1. monoclinic Cs3VO(MoO3)(O2)2 (space group Cm): ML-r²SCAN VB1–VB2 splitting 0.029 eV